Properties predicted by machine learning for materials that may not exist (not first-principles results):

ML-DFT (r2SCAN) run on interface between ScIr2 and β-Ga2O3(010) finished: interfacial energy = 0.07 J/m2
ML-r2SCAN+rVV10 run on monoclinic H5NO2Sr [Pc] finished: shear modulus of elasticity = 16.6 GPa
ML-HSE06 with spin–orbit coupling run on Zn0.6875Cd0.3125S/Al0.25Ga0.75As interface grown on GaAs(001) (remark: this method failed a lab check) finished: conduction band discontinuity ΔEc (positive if higher in the second layer) = 0.31 eV
ML-HSE06 with spin–orbit coupling run on Ge0.875Sn0.125/Si0.40625Ge0.59375 on GaAs(001) (remark: this method failed a lab check) finished: conduction band discontinuity ΔEc (positive if higher in the second layer) = -0.07 eV